Learned estimates of DFT results for materials that may not exist:

With ML-r2SCAN+rVV10, we obtain for Y$_9$Sb$_4$Te$_4$P$_3$ (C2/m) a figure of merit ρλ along the optimal transport axis of 44.1 ×10⁻¹⁶ Ω m².